{"formula": "Re/Si(111), with interfacial Sn", "xc": "ML-r²SCAN", "interfacial energy σ [J/m2]": 0.95}
{"formula": "amorphous Si–Sc–Mg–O–N (29 at.% Si, 5.8 at.% Sc, 3.9 at.% Mg, 42.9 at.% O and 18.4 at.% N)", "xc": "ML-r²SCAN", "remark": "a learned potential made the glass", "predicted band gap including tail states [eV]": 3.24}
{"formula": "Mn2V2O7 (001) surface", "sg": "C2", "xc": "an ML model of the study of adsorption in HSE06+D4 (starting from r2SCAN's structures)", "E_ads(O) from HSE06+D4 [eV]": 2.44}
{"formula": "FeGa7(AlAs4O16)(AsO4)5", "sg": "P1", "case": "neutral O vacancy, O-rich", "xc": "ML-r2SCAN+U", "energy of formation [eV]": 2.42}
{"formula": "LiSr2IO6", "sg": "Fm-3m", "xc": "ML-r²SCAN", "rigidity modulus [GPa]": 56}
{"formula": "amorphous GeTeSe (atomic ratio Ge:Te:Se = 64:14:22)", "xc": "ML-r2SCAN with HSE06's shift", "remark": "a learned potential made the glass; this method failed a lab check", "predicted optical gap E_opt from Tauc extrapolation [eV]": 0.42}
{"formula": "ZrH2(101)/ScAuSn(100) contact", "xc": "ML-r2SCAN+rVV10 with HSE06 band edges", "remark": "this method failed a lab check", "n-type SBH [eV]": 0.24}
{"formula": "Ca3Sn3Zn8", "sg": "Immm", "xc": "ML-r²SCAN", "rigidity modulus [GPa]": 30.7}